Machine-learning estimates, not calculations

cubic MgO (Fm-3m), Lu-P pair (LuMg–PO) | ML-estimated HSE06 (remark: shallow levels aren't counted) | transition level above valence band (+6/+4): 0.16 eV
beta-Ga2O3 (C2/m), Co-Mn pair (Co_i–Mn_i) | ML-HSE06 (remark: shallow levels aren't counted) | transition level above valence band (+3/+2): 2.15 eV
cubic CaF2 (Fm-3m), Se-Y pair (SeF–YCa) | ML-HSE06 (remark: shallow levels aren't counted) | transition level above valence band (+2/+1): 2.85 eV
alpha-Al2O3 (R-3c), C-Cu pair (C_O–Cu_i) | estimated HSE06 (remark: shallow levels aren't counted) | transition level above valence band (+1/0): 3.66 eV
orthorhombic HfO2 (Pca21), Mo-Be pair (Mo_Hf–Be_i) | ML-predicted HSE06 (remark: shallow levels aren't counted) | transition level above valence band (+4/+3): 2.44 eV
monoclinic ZrO2 (P21/c), Ag on Zr's site next to Ca on Zr's site | surrogate HSE06 (remark: shallow levels aren't counted) | transition level above valence band (-1/-3): 1.62 eV
beta-Si3N4 (P63/m), Lu on Si's site next to Y on Si's site | estimated HSE06 (remark: shallow levels aren't counted) | transition level above valence band (0/-1): 0.93 eV
4H-SiC (P63mc), Bi on C's site next to vanadium (V, which isn't a vacancy) on Si's site | surrogate HSE06 (remark: shallow levels aren't counted) | transition level above valence band (+2/+1): 0.8 eV